Compound, Symmetry, System, Method, Remark, Result
orthorhombic Zn2Be3Te5, Cmc21, -, ML-DFT-r2SCAN, -, B0 54 GPa
YSi2SnTe3S3, Cc, -, ML-r²SCAN+rVV10, -, predicted energy band gap 0.61 eV
monoclinic K2Rh3Br9, C2/m, -, ML-HSEsol, -, formation energy per atom -0.88 eV atom⁻¹
La(111) coating on V-terminated 211 MAX-structured V2AlC(0001), -, -, ML-r²SCAN+rVV10, this method failed a lab check, work of separation 3.00 J m-2
trigonal RaGeTeO6, P312, Ge antisite on the Te site, ML-DFT-HSE06, further charges may be stable, acceptor ionization energy (−1/0) 1.52 eV
(122)-oriented orthorhombic ScIn2FeCN2 surface, Amm2, -, ML-DFT-r2SCAN, -, surface energy per unit area 0.87 J m-2
(101)-oriented orthorhombic ZrCuZn surface, Pnma, -, ML-DFT-r2SCAN, -, E_ads(H) from r2SCAN -0.94 eV
triclinic CoMn2Ru3(PO4)6, P1, -, ML-r²SCAN+U, -, formation energy per atom -2.05 eV atom⁻¹
Cmcm YGe(001) on P63mc CdS(10-10), -, -, ML-r²SCAN+rVV10, this method failed a lab check, work of separation 1.11 J m-2
orthorhombic Ba7In4As12, Amm2, -, ML-r²SCAN+rVV10, -, predicted energy band gap 0.44 eV
Mg2NF(001) (I41/amd)/Si(111) (Fd-3m) stack, -, -, ML-r²SCAN+rVV10 with HSE06 band edges, -, valence band offset (Mg2NF relative to Si) -1.76 eV
CsScS2, Pca21, -, ML-DFT-r2SCAN, without LO-TO splitting, top zone-centre optical mode 402 cm⁻¹
stack of two AuFe2Te3 monolayers, -, -, ML-r²SCAN+rVV10, this method failed a lab check, work of separation 0.359 J m-2
C, P63/mmc, dilute S solute, ML-r²SCAN+rVV10, -, solution energy E_sol (elemental solute reference) 4.54 eV
InGa3IrPd, P2/m, -, ML-DFT-r2SCAN, -, predicted energy band gap 0.00 eV
ZrRu/c-BN(110) metal-semiconductor junction, -, -, ML-DFT-r2SCAN, -, interfacial energy per unit area (γ_int) 3.11 J m-2
monoclinic Zn8Si12Ag4Rh9, P2/m, -, ML-DFT-r2SCAN, -, electrical resistivity at 300 K 31.4 uOhm cm
monoclinic Os2OCl8, C2/m, -, ML-r²SCAN+rVV10, -, total (electronic + ionic) dielectric constant 7.6
monoclinic ordered Na0.5Li0.5AlTe2, Pc, Ho on the Li site, ML-DFT-HSE06, further charges may be stable; 4f levels left out, (0/+1) thermodynamic transition level above the valence band edge 2.27 eV
CaBi2/Ga2AsP(001) metal-semiconductor junction, -, -, ML-r²SCAN with HSE06 band edges, this method failed a lab check, n-type Schottky barrier height 0.97 eV
tetragonal AgCuCdSnTe4, I-4, "In on the Cd site, growth conditions giving the lowest defect formation energy", ML-r²SCAN+rVV10 with HSE06 band edges, further charges may be stable, formation energy with the Fermi level at midgap 0.28 eV
orthorhombic AcGaPtZn2, Imm2, -, ML-DFT-r2SCAN, -, plasma frequency 5.10 eV
orthorhombic CaTi2GeO6, Amm2, -, "ML-r²SCAN, averaged at 300 K, over all directions", -, ⟨mh*⟩ 1.51 m_e
(001)-oriented tetragonal La3Pt2 surface, P4/mbm, -, ML-DFT-r2SCAN, -, work function Φ 2.68 eV